Estimates, from a fitted model

Table. ML-estimated band-gap energy [eV].
Cs2ZrCl4Br2 (Fm-3m) | 4.07
Pd2.4Fe0.6Se4 (palladium iron selenide) | 0.46
AsSeF | 2.36
CeCd0.45Zn2.55P3 (cerium cadmium zinc phosphide) | 0.58
Ti0.95Ga0.05Se2 (titanium gallium selenide) (P-3m1) | 0.09
Eu0.7Ca0.3B6 (europium calcium boride) | 0.76
BaOSeSr | 3.33
Cs2CdAu4S3.94Se0.06 (Ibam) | 2.61
SrSb2S4 (P2_1/c) | 1.82
SrAs3Cl11 | 4.13
Sm2MnFeO6 (samarium manganese iron oxide) | 1.22
AgV3Se6 | 0.23
CdIn2Hg2S6 | 1.94
Na3TiO4F | 4.27
NaNd2CuSe0.4S3.6 | 1.97
Y4AsBr3O7 | 4.40
Sb4SnSe7 | 0.74
Rb2TiCuS4 | 2.09
AgAl0.98Ga0.02Te2 | 2.19
Pb0.75Hf0.25O2 (lead hafnium oxide) (P4_2/mnm) | 2.12
Ge0.6Si0.4O2 | 6.32
Y2CI2 | 0.80
CaW0.6Mo0.4O4 (calcium tungsten molybdenum oxide) | 4.38
GaN0.4P0.6 | 1.89
Y8As2S15 (I4_1cd) | 2.25
Sr7H12Cl1.97F0.03 | 4.16
Rb2Ag2SiSe4 | 2.51
CuSbPbSe1.7S1.3 | 1.01
La3Cu0.75Ag0.25GeSe7 | 1.95
Sr3Cr2BSe11 | 1.13
SrCu(IO3)4 | 2.50
Sn0.35Te0.5Pb0.65Se0.5 | 0.09